HfCrMnO6(10-13) surface in P-31c, from the bulk band edges / ML-hybrid DFT (HSE06) / E_vac − E_VBM 7.63 eV
V4W4Mo3(100) surface in I4/mmm / ML-DFT (r2SCAN) / electron work function 4.28 eV
Mg5NbV4SiNi7 in F-43m / ML-DFT (r2SCAN) / estimated electronic band gap 0.00 eV
Nb4O5(100) on Rb2Te(111) / ML-r2SCAN+rVV10 with HSE06 band edges (remark: this method failed a lab check) / electron injection barrier 0.17 eV
Al2O3 with an Ag3Sn overlayer / ML-DFT (r2SCAN) (remark: a learned potential made the glass; this method failed a lab check) / effective work function (EWF) 4.18 eV
Ba5Rb3Rh in P4/mmm / ML-r2SCAN+rVV10 / bulk modulus B 8.5 GPa
NbRh on top of ZnO(10-10) / ML-DFT (r2SCAN) / interfacial energy 0.28 J/m^2
non-crystalline Se0.4Te0.36Ba0.24 / ML-r2SCAN+rVV10 (remark: a learned potential made the glass) / density (d) 5.26 g/cm³